# ML estimates for materials that may not exist (not calculations)

crystal; functional; remark; electron barrier from the first layer into the second [eV]
junction between InAs1−xPx (x = 0.25) and In0.875Ga0.125As0.375P0.625, pseudomorphic on InSb(110); ML-HSE06 with spin–orbit coupling; this method failed a lab check; 0.1